Estimates from a network trained on simulations

ML-r2SCAN+U predicts that RbSr2MnO5 [P4/mmm] has a hole density-of-states effective mass of 8.5 mₑ.